{"compound": "C2/m Gd3BiO3(100) on I-42d AgAlTe2(101)", "method": "ML-r2SCAN+rVV10 with HSE06 band edges", "remark": "4f levels left out", "valence offset (film less substrate) [eV]": 1.69}
{"compound": "NaF(001) (rock salt type) covered by W(110)", "method": "ML-r2SCAN+rVV10 with HSE06 band edges", "electron barrier [eV]": 3.42}
{"compound": "CaSr2C3O9", "space_group": "Cc, no. 9", "system": "(100) slab", "method": "ML-r²SCAN", "surface energy [J/m²]": 0.63}
{"compound": "LiK2CsGe2Si2", "space_group": "Cmcm, no. 63", "system": "(100) slab", "method": "ML-r²SCAN", "ionization potential [eV]": 2.30}
{"compound": "RhFr2H5", "space_group": "I4mm, no. 107", "method": "ML-HSE", "predicted band gap [eV]": 3.11}
{"compound": "Zn7CdTe8", "space_group": "F-43m, no. 216", "system": "antisite tellurium on the zinc sublattice, optimal growth conditions for forming the defect", "method": "ML-r2SCAN with HSE06 band edges", "remark": "further charges may be stable", "formation energy with Fermi level in mid gap [eV]": 1.73}
{"compound": "Fe3Ga2Al2Ba3S7O7", "space_group": "Cmc2_1, no. 36", "system": "(Ba_Ga + Ga_Ba) defect complex, charge: 0", "method": "ML-r2SCAN+U", "energy to exchange two nearby atoms [eV]": 3.52}
{"compound": "P4/mmm TiAlN2(001) [rock salt (100)] on Pm-3m SrTiO3(100)", "method": "ML-r2SCAN+rVV10", "remark": "this method failed a lab check", "work of separation [J/m²]": 3.14}
{"compound": "CoCd2SrF8", "space_group": "P2/m, no. 10", "method": "ML-r2SCAN+U and HSE06", "static permittivity": 9.4}
{"compound": "Li3Pr3Cr4Re2Ge3", "space_group": "P63mc", "method": "ML-r²SCAN", "remark": "4f levels left out", "predicted band gap [eV]": 0.00}
{"compound": "MgB9N", "space_group": "R-3m, no. 166", "system": "germanium on the nitrogen site", "method": "ML-r2SCAN with HSE06 band edges", "remark": "further charges may be stable", "transition level above valence band (+1/0) [eV]": 1.08}
{"compound": "GaMgScY", "space_group": "P6_3/m, no. 176", "method": "ML-r²SCAN", "predicted band gap [eV]": 0.00}
{"compound": "Sr6As5P", "space_group": "R-3, no. 148", "method": "ML-r²SCAN", "mean linear thermal expansion at 300 K [ppm/K]": 13.3}
{"compound": "InZnHf4N2", "space_group": "P-6m2, no. 187", "method": "ML-r²SCAN", "energy of formation [eV per atom]": -1.08}
{"compound": "Mg2SrN2", "space_group": "P-3m1, no. 164", "system": "yttrium on the magnesium site, optimal growth conditions for forming the defect", "method": "ML-r2SCAN with HSE06 band edges", "remark": "further charges may be stable", "formation energy with Fermi level in mid gap [eV]": 0.68}
{"compound": "In3AlN4", "space_group": "P-43m", "system": "(100) surface", "method": "ML-RPBE", "adsorption energy of H by RPBE [eV]": -1.15}
{"compound": "Sn2V5C4", "space_group": "P-3m1, no. 164", "system": "neutral tin vacancy, Sn-rich", "method": "ML-r²SCAN", "defect formation energy [eV]": 0.26}
{"compound": "Fm-3m AcH2(111) on Pa-3 SrN2O6(100)", "method": "ML-r2SCAN+rVV10 with HSE06 band edges", "remark": "this method failed a lab check", "electron barrier [eV]": 0.67}
{"compound": "P6/mmm MgB2(10-11) on R-3m Bi2Te3(0001)", "method": "ML-r2SCAN+rVV10 with HSE06 band edges", "remark": "this method failed a lab check", "electron barrier [eV]": -0.86}
{"compound": "β-Ga2O3–β-(Al0.625Ga0.375)2O3 heterointerface grown on β-Al1.25Ga0.75O3(−201)", "method": "an ML model of a dielectric-dependent hybrid+SOC", "remark": "this method failed a lab check", "electron barrier from the first layer into the second [eV]": 1.13}
{"compound": "Sr4Al7Zn2P6Au7", "space_group": "P-42m, no. 111", "system": "(111) slab", "method": "ML-r²SCAN", "work function [eV]": 3.88}
{"compound": "InSeTe3 bilayer", "method": "ML-r2SCAN+rVV10", "remark": "this method failed a lab check", "work of separation [J/m²]": 0.333}
{"compound": "Si(111) with a WN overlayer", "method": "ML-r2SCAN with HSE06 band edges", "remark": "this method failed a lab check", "electron barrier [eV]": 0.32}
{"compound": "La4Rb4TeSe7", "space_group": "C2/m, no. 12", "method": "ML-r²SCAN", "predicted band gap [eV]": 2.29}
{"compound": "SnS monolayer supported on Sb(0001)", "method": "ML-r2SCAN+rVV10", "unrelaxed work of separation [J/m²]": 0.35}
{"compound": "Cu2BiLaO2Se2", "space_group": "P4mm, no. 99", "system": "magnesium on the lanthanum site, optimal growth conditions for forming the defect", "method": "ML-r2SCAN with HSE06 band edges", "remark": "further charges may be stable", "formation energy with Fermi level in mid gap [eV]": 0.75}
{"compound": "Rh(111) on MgF2(100) (rutile structure)", "method": "ML-r2SCAN+rVV10 with HSE06 band edges", "electron barrier [eV]": 3.15}
{"compound": "BiOI monolayer supported on NiSi2(111)", "method": "ML-r2SCAN+rVV10", "unrelaxed work of separation [J/m²]": 0.28}
{"compound": "ZrPt3 on AlAs(001)", "method": "ML-r2SCAN with HSE06 band edges", "remark": "this method failed a lab check", "electron barrier [eV]": 0.88}
{"compound": "Ag5SbS2O10", "space_group": "P-3m1", "system": "(01-11) surface, from the bulk band edges", "method": "ML-HSE", "ionization potential [eV]": 6.43}
{"compound": "MgHf2", "space_group": "I4/mcm, no. 140", "method": "ML-r²SCAN", "remark": "without LO-TO splitting", "top optical phonon [cm⁻¹]": 285}
{"compound": "interface between Zr3Ga and amorphous ZrO2", "method": "ML-r²SCAN", "remark": "a learned potential made the glass; this method failed a lab check", "effective work function [eV]": 3.70}